Machine-learning estimates, not calculations

formula; method; remark; W_sep [J/m²]
interface between Ga (010) and TiN (110); ML-predicted r²SCAN+rVV10; this method has passed no lab check, and failed one on pairs that react; 2.3
hexagonal HfB2 (0001) on top of rhombohedral SrSn2As2 (0001); ML-predicted r²SCAN+rVV10; -; 1.9
β-Co (110) on top of monoclinic ZrSe3 (001); ML-predicted r²SCAN+rVV10; this method failed a lab check: work of separation; 1.8
body-centered cubic Mo (100) on top of tetragonal Co2B (101); ML-predicted r²SCAN+rVV10; -; 5.2